Estimated by a model fitted to DFT

## P42/mnm ZnF2(100) on Pm-3m Rb3AuO(110)
estimated r2SCAN+rVV10 results
ideal work of separation: 0.6 J/m^2